ML-r²SCAN predicts that Hf2V3W (I4mm) has a bulk modulus B0 of 133 GPa. ML-r2SCAN+rVV10 gives the ML HfSe2/WSi2(110) interface an unrelaxed work of separation W_sep of 0.8 J/m^2. ML-r²SCAN gives the (010) facet of CrRhAs2 (Pmn21, #31) a WF of 4.9 eV. ML-r²SCAN predicts that amorphous Sn44Mo39Ni17 (at.%) (remark: a learned potential made the glass) has a mass density ρm of 8.7 g/cc. ML-r²SCAN gives MgCaSn2 (P21/m, #11) a shear modulus μ of 19 GPa. ML-r2SCAN+rVV10 gives ReB2(10−10) (rhenium diboride type) with a Ni(111) overlayer (remark: this method failed a lab check) an ideal work of separation of 4.9 J/m^2. ML-r²SCAN predicts that AuCu3 on ZnTe(001) has an interface energy of 1.0 J/m^2. ML-r2SCAN on a learned potential's paths predicts that La diffusing interstitially in lanthanum aluminate (R-3c, #167) (ion charge: 3, path: the easiest) has a migration barrier of 0.8 eV. ML-r²SCAN gives dilute-limit Sr incorporation in lanthanum (P63/mmc, #194) a solution enthalpy referenced to the pure solute element of 0.4 eV. ML-r2SCAN, quasi-harmonic to first order predicts that scandium digermanide (P6222, #180) has a mean linear thermal expansion coefficient at 300 K from r2SCAN of 15 ppm/°C. ML-r2SCAN+U gives Cu8WSeO9 (P-4m2, #115) a shear modulus μ of 24 GPa. ML-r²SCAN predicts that Nb3Te2 (P21/m, #11) has an electron-phonon resistivity at 300 K of 102 μΩ·cm.